ML-r²SCAN with hybrid band edges gives amorphous AlNbO4 on Ge (remark: a learned potential made the glass; this method failed a lab check) a conduction band offset (AlNbO4 relative to Ge) of 1.6 eV.
ML-DFT (r2SCAN) predicts that the Cu(Cr) alloy at 450 K has a grain boundary segregation free energy of -0.3 eV.
ML-DFT (r2SCAN) predicts that SrSc2Au3 [P4/mmm, no. 123] has a formation energy of -0.8 eV per atom.
ML-r²SCAN with HSE06's shift predicts that a-Si–Ti–Al–O (19.3 at.% Si, 8.6 at.% Ti, 6.5 at.% Al and 65.6 at.% O) (remark: a learned potential made the glass; this method failed a lab check) has an estimated optical band gap E_g from the Tauc plot of 4.6 eV.
ML-hybrid DFT (HSE06) predicts that amorphous Te38As5Se57 (remark: a learned potential made the glass) has an estimated gap without tail states of 1.5 eV.
ML-r²SCAN+rVV10 predicts that a-Te–Bi–Ge–O (20 at.% Te, 13.9 at.% Bi, 1.8 at.% Ge and 64.3 at.% O) (remark: a learned potential made the glass) has a ΔE_form of -1.2 eV per atom.
ML-DFT (r2SCAN) gives Sr4Y3Mg3Si6 [Pmm2, no. 25] a shear modulus of 39 GPa.
ML-r²SCAN+rVV10 gives ML GaS in contact with Al (110) an unrelaxed separation energy per unit area of 0.3 J m-2.
ML-DFT (r2SCAN) predicts that La8AuGa2 [C2/m, no. 12] has a shear modulus of 14 GPa.
ML-hybrid DFT (HSE06) gives substitutional F on the S site (F(S)) in GeAsS [Pnna, no. 52] (remark: further charges may be stable) a (+1/0) thermodynamic transition level above the valence band edge of 1.4 eV.
ML-DFT (r2SCAN) predicts that Ba5V3O12F [P63/m] (remark: without LO-TO splitting) has a top zone-centre optical mode of 897 cm-1.
ML-HSE06 + SOC gives the InxAl1−xN (x = 0.125)/In0.0625Al0.3125Ga0.625N heterojunction, (0001) orientation, at the in-plane lattice constant of Al0.5Ga0.5N (remark: this method failed a lab check) a VBM of In0.125Al0.875N relative to In0.0625Al0.3125Ga0.625N of -0.3 eV.
ML-HSE06 + SOC gives InAs0.875Sb0.125/GaAs on GaAs(001) (remark: this method failed a lab check) a CBM of GaAs relative to InAs0.875Sb0.125 of 0.6 eV.
ML-r²SCAN, from the Fermi surface predicts that Rh3Sc2 [R-3m, no. 166] has a ⟨ħω_p⟩ of 3.9 eV.
ML-r²SCAN+rVV10 with HSE06 band edges predicts that I-42d AgInTe2(001) on I4/mmm Ba2ZnN2(001), fit 2 has a VBM of AgInTe2 relative to Ba2ZnN2 of -0.3 eV.
ML-DFT (r2SCAN) gives HfNi4B4 [P42/nmc, no. 137] an ω_p of 4.0 eV.